Estimates from a network trained on simulations (not simulated directly)

Ag2MgSnS4 (#82) by ML-HSEsol → static relative permittivity 7.8
Mo3Os in contact with 6H-SiC(000-1) by ML-r2SCAN → interfacial energy per unit area (γ_int) 1.82 J/m^2
DyPdSbO6 (#149) by ML-r2SCAN → direction-averaged phonon thermal conductivity of the isotopically pure crystal at 300 K from the Boltzmann transport equation with r2SCAN 13.0 W/m-K
MgIn2Si3O10 (P42/m) by ML-HSE06 → electronic contribution to the dielectric constant 2.93
Zn2SnSiN4 (Pmn21), Al on Si's site by ML-r2SCAN with HSE06 band edges (remark: further charges may be stable) → (+1/0) defect level above the top of the valence band 0.08 eV
Ta-Ni-B-W metallic glass (33 at.% Ni, 18 at.% B and 11 at.% W, balance Ta) by ML-r2SCAN (remark: a learned potential made the glass) → formation energy E_f -0.12 eV per atom
amorphous Ge32Se41Te27 by ML-r2SCAN+rVV10 (remark: a learned potential made the glass) → formation energy E_f -0.09 eV per atom
a-SiScON (26.4 at.% Si, 12.4 at.% Sc, 41 at.% O and 20.2 at.% N) by ML-r2SCAN (remark: a learned potential made the glass) → energy of formation -2.47 eV per atom